Surrogate-model predictions

[estimated r2SCAN+rVV10] I4/mcm Nb5Ge3(211) on Fd-3m Si(111) (remark: this method failed a lab check: work of separation): work of separation = 3.19 J m-2